Estimates for ideal, clean interfaces

{"compound": "Fd-3m LaNi2(100) on C2/m Sr2Ru3O10(10-1)", "method": "ML-estimated r²SCAN+rVV10", "work of separation [J/m²]": 4.12}
{"compound": "Bi2OS2(001) grown on PbI2(0001) [4H polytype]", "method": "ML-estimated r²SCAN+rVV10", "work of separation [J/m²]": 0.25}
{"compound": "Fd-3m LaNi2(100) on Fm-3m RbF(100)", "method": "ML-estimated r²SCAN+rVV10", "remark": "this method failed a lab check: work of separation", "work of separation [J/m²]": 0.64}
{"compound": "TiGa3(001) grown on MgTiO3(01-12)", "method": "ML-estimated r²SCAN+rVV10", "remark": "this method failed a lab check: work of separation", "work of separation [J/m²]": 2}
{"compound": "CuGaS2(101) grown on SnS2(0001)", "method": "ML-estimated r²SCAN+rVV10", "work of separation [J/m²]": 0.3}
{"compound": "Ti5Te4(110) grown on CaAg(001)", "method": "ML-estimated r²SCAN+rVV10", "work of separation [J/m²]": 1.05}
{"compound": "F-43m AlAs(110) on Fm-3m RbF(100)", "method": "ML-estimated r²SCAN+rVV10", "work of separation [J/m²]": 0.21}
{"compound": "IrGe4(10-10) grown on TaS2(0001)", "method": "ML-estimated r²SCAN+rVV10", "work of separation [J/m²]": 1.06}